Machine-learning estimates, not calculations

corundum (Al2O3), potassium–lanthanum complex (K_i–La_Al); ML-predicted HSE06 hybrid DFT; binding energy (positive if they attract) (La_Al(+2) + K_i(+1) → La_Al–K_i(+3)): -0.23 eV
monoclinic HfO2 (P21/c), Sr on Hf's site next to Te on O's site; ML-predicted HSE06 hybrid DFT; binding energy (positive if they attract) (Sr_Hf(0) + Te_O(+4) → Sr_Hf–Te_O(+4)): 3.71 eV
bixbyite In2O3, nickel–sulfur complex (Ni_i–S_O); ML-predicted HSE06 hybrid DFT; binding energy (positive if they attract) (between neutral defects): 0.29 eV
ZnTe (F-43m), Al on Zn's site next to Si on Zn's site; surrogate HSE06 hybrid DFT; binding energy (positive if they attract) (Al_Zn(+1) + Si_Zn(+2) → Al_Zn–Si_Zn(+3)): -0.48 eV
2H-WS2, lanthanum–carbon complex (La_W–C_S); ML-HSE06 hybrid DFT; binding energy (positive if they attract) (C_S(0) + La_W(0) → C_S–La_W(0)): 1.18 eV
4H-SiC, nitrogen–chlorine complex (N_C–Cl_C); estimated HSE06 hybrid DFT; binding energy (positive if they attract) (between neutral defects): 1.12 eV
2H-MoS2, zirconium–nickel complex (Zr_Mo–Ni_Mo); surrogate HSE06 hybrid DFT; binding energy (positive if they attract) (Ni_Mo(0) + Zr_Mo(-2) + h⁺ → Ni_Mo–Zr_Mo(-1)): 0.4 eV
ordered Hf0.5Zr0.5O2 (Pc), rhenium–sodium complex (Re_Hf–Na_Zr), ordered alloy; estimated HSE06 hybrid DFT; binding energy (positive if they attract) (Na_Zr(-3) + Re_Hf(0) → Na_Zr–Re_Hf(-3)): 0.21 eV
CuAu-I ordered In0.5Ga0.5As (P-4m2), titanium–sodium complex (Ti_Ga–Na_In), ordered alloy; ML-predicted HSE06 hybrid DFT; binding energy (positive if they attract) (Fermi level at the valence band's top): 0.4 eV
cubic Y2O3, lithium–barium complex (Li_i–Ba_Y); estimated HSE06 hybrid DFT; binding energy (positive if they attract) (Ba_Y(-1) + Li_i(+1) → Ba_Y–Li_i(0)): 0.35 eV
zinc blende AlAs, tellurium–strontium complex (Te_As–Sr_Al); surrogate HSE06 hybrid DFT; binding energy (positive if they attract) (Fermi level at the conduction band's bottom): 0.54 eV
β-Ga2O3 (C2/m), titanium–titanium complex (Ti_Ga–Ti_Ga); ML-predicted HSE06 hybrid DFT; binding energy (positive if they attract) (Ti_Ga(+1) + Ti_Ga(+1) → Ti_Ga–Ti_Ga(+2)): -0.31 eV
cubic diamond (C), platinum–germanium complex (Pt_C–Ge_C); ML-estimated HSE06 hybrid DFT; binding energy (positive if they attract) (Ge_C(0) + Pt_C(+1) → Ge_C–Pt_C(+1)): 0.02 eV
A-La2O3, interstitial vanadium atom neighboring fluorine substituting for oxygen; ML-estimated HSE06 hybrid DFT; binding energy (positive if they attract) (F_O(0) + vanadium_i(-1) → F_O–vanadium_i(-1)): 0.55 eV
InGaZnO4 (P2/m), Cd on Zn's site next to W on Zn's site, an ordered alloy; ML-predicted HSE06 hybrid DFT; binding energy (positive if they attract) (Cd_Zn(0) + W_Zn(+1) → Cd_Zn–W_Zn(+1)): 0.06 eV
wurtzite ZnO, selenium–calcium complex (Se_O–Ca_Zn); ML-predicted HSE06 hybrid DFT; binding energy (positive if they attract) (Fermi level at the conduction band's bottom): -0.27 eV